Surrogate-model predictions

wurtzite ZnO (P63mc), substitutional Re on the Zn site next to S on the O sublattice by estimated HSE06 => reaction energy gain for Re_Zn(+2) + S_O(0) → Re_Zn–S_O(+2) 0.01 eV
zinc-blende AlAs (F-43m), Cd_Al-Sc_Al pair by ML-HSE06 => binding energy associated with Cd_Al(-1) + Sc_Al(0) + h⁺ → Cd_Al–Sc_Al(0) 0.07 eV
HfSiO4 (I41/amd), Mg in place of one Hf atom paired with Ta replacing a Hf atom by estimated HSE06 => binding energy for Mg_Hf(-1) + Ta_Hf(+1) → Mg_Hf–Ta_Hf(0) 0.45 eV
Y3Al5O12 (Ia-3d), Br migration by the interstitial mechanism, garnet, charge +3 by ML-estimated HSE06 => long-range migration barrier 1.45 eV
monoclinic HfO2 (P21/c), interstitial C adjacent to a single Si atom replacing Hf by estimated HSE06 => binding energy (positive if they attract) (Si_Hf(0) + C_i(+2) → Si_Hf–C_i(+2)) 2.89 eV
β-Ga2O3, complex of indium replacing a gallium atom and sodium substituting for gallium by ML-predicted HSE06 => equilibrium binding energy at the conduction band's bottom -0.01 eV
sphalerite-type CdTe, Ba_Cd-Nb_Cd complex by ML-predicted HSE06 => reaction energy gain for Ba_Cd(0) + Nb_Cd(+1) → Ba_Cd–Nb_Cd(+1) 0.1 eV
InGaAs2 (P-4m2), interstitial Pd atoms in charge state +2, ordered zinc-blende by ML-predicted r2SCAN => rate-limiting migration barrier 0.48 eV